compound & symmetry & system & theory & surface energy σ [J m⁻²] \\
\hline
(110) V5NiCo2 surface & P-4m2 & - & ML-DFT (r2SCAN) & 2.9 \\
(001) C10H5F4MnO2 surface & P-1 & - & ML-DFT (r2SCAN) & 0.0 \\
FrGdS2 & R-3m & (01-15) surface & ML-DFT (r2SCAN) & 0.4 \\
(001) Ba2Ag2CuO2Se2 surface & I4/mmm & - & ML-DFT (r2SCAN) & 0.6 \\
(021) Mg16La8Ge8AsP31 surface & P1 & - & ML-DFT (r2SCAN) & 0.8 \\
(110) ZrZnSb2 surface & Pmmn & - & ML-DFT (r2SCAN) & 0.7 \\
(110) Na2AuNpO6 surface & C2/m & - & ML-DFT (r2SCAN) & 0.4 \\
(100) Pb8HfZr7O24 surface & P-1 & - & ML-DFT (r2SCAN) & 0.9 \\
(02-27) In5S8 surface & R3 & - & ML-DFT (r2SCAN) & 0.2 \\
Zn19Ta14Te18S4 & P-4m2 & (100) surface & ML-DFT (r2SCAN) & 0.5 \\
(120) C2H9N4O4PS surface & P-1 & - & ML-DFT (r2SCAN) & 0.2 \\
(01-18) Zr2WRe3 surface & R-3 & - & ML-DFT (r2SCAN) & 3.1 \\